Machine-learning estimates, not calculations

R-3m MoB2 (01-12)/R-3m CaGa2As2 (10-14) by ML-estimated r2SCAN+rVV10 (remark: this method failed a lab check: work of separation) -> work of separation W_sep 1.8 J m⁻²
P-3m1 MgBe2N2 (10-11)/Pmc2_1 InGaN2 (100) [wurtzite (11-20)] by ML-estimated r2SCAN+rVV10 -> work of separation W_sep 1.2 J m⁻²